Wherever a method is named below, the value is a machine-learned estimate of what it would give, not a calculation or measurement. Some random noise has been added.

Checked the ML-r2SCAN+rVV10 relaxed film-substrate work of separation for an overlayer of Ta(110) on AlF3(10-10) (rhombohedral trifluoride structure) with oxygen at a coverage of 0.88 ML at the buried interface (remark: this method failed a lab check: a work of adhesion's change between two substrates) and got 0.4 J/m².
The ML-r2SCAN+rVV10 result for the relaxed separation energy per unit area of Hf(0001) bonded to Hf-ended HfB2(0001) (aluminium diboride structure) with a sheet density of 3.4e14 carbon atoms per cm² in between (remark: this method has passed no lab check, and failed one on pairs that react) is 5.0 J/m².
Density functional theory with ML-r2SCAN+rVV10 puts the work of separation (relaxed separated slabs minus the joined interface, per unit area, with the impurity on its preferred side) for NiAl(110)/N-ended Ta2N(-12-11) (ε-Fe2N structure) with 1.4e15 fluorine atoms per square centimetre between film and substrate (remark: this method has passed no lab check, and failed one on pairs that react) at 0.6 J/m².
In the ML-DFT (r2SCAN) description of Pd(111) on TiN(001) (rock salt structure) with 0.20 ML of sulfur trapped beneath the film (remark: not checked against measurements), the relaxed separation work (lower of the values for leaving the impurity on the film or on the substrate) is 1.15 J/m².
Modelling the Cu(001)/W5Si3(101) (W5Si3 structure) interface with 7.7 oxygen atoms per square nanometre (remark: this method has passed no lab check, and failed one on pairs that react) with ML-r2SCAN+rVV10, one finds that the work of adhesion (energy per area to part the interface into relaxed surfaces, leaving the impurity where the energy is lower) is 1.40 J/m².
What does ML-r2SCAN+rVV10 give for the relaxed work of separation (cost per unit area of detaching the film, with the impurity on the more favourable face) of the Pd(111)/SrSnO3(001) (orthorhombic perovskite structure) stack with 6.5 oxygen atoms per square nanometre between the layers (remark: this method failed a lab check: a work of adhesion's change between two substrates)? 1.2 J/m².
The ML-DFT (r2SCAN) number for the work of separation of NiAl(110) on ThO2(111) (fluorite structure) with boron at a dose of 3.2e14 cm^-2 trapped beneath the film (remark: not checked against measurements) is about 1.2 J/m².
The ML-DFT (r2SCAN) value of the interfacial work of separation for GaPO4(01-12) (berlinite structure) coated with Pt(001), with 1.1e15 oxygen atoms per square centimetre at the boundary (remark: not checked against measurements) is about 0.00 J/m².
System: the K(110)/YB6(111) (calcium hexaboride structure) junction incorporating oxygen at a coverage of 4.25 ML (remark: this method has passed no lab check, and failed one on pairs that react); functional: ML-r2SCAN+rVV10; interfacial work of separation: 1.14 J/m².
For reference, the ML-r2SCAN+rVV10 film-substrate work of separation (including relaxation, with the impurity remaining on the surface where it is more stable) for the interface between Ag(111) and Ti-ended Ti5Si3(10-11) (Mn5Si3 structure) containing oxygen at an areal density of 9.8 nm^-2 (remark: this method has passed no lab check, and failed one on pairs that react) is 0.91 J/m².
[ML-r2SCAN+rVV10] The relaxed adhesion energy (work per area to split the interface, minimized over which surface keeps the impurity) for Rh(001) deposited over carbon at 1.00 monolayer coverage on HfO2(-111) (baddeleyite structure) (remark: this method failed a lab check: a work of adhesion's change between two substrates) is 0.5 J/m².
Method: ML-r2SCAN+rVV10; property: film-substrate work of separation (including relaxation, with the impurity remaining on the surface where it is more stable); structure: the Ag(111)/Hf-ended HfB2(0001) (aluminium diboride structure) junction incorporating a sheet density of 5.0e14 oxygen atoms per cm² (remark: this method has passed no lab check, and failed one on pairs that react); value: 1.82 J/m².
Going by ML-r2SCAN+rVV10, the impurity-modified work of separation for Cr(110) on VN(110) (rock salt structure) with a sheet density of 5.6e14 carbon atoms per cm² where the two meet (remark: this method has passed no lab check, and failed one on pairs that react) should be about 3.22 J/m².
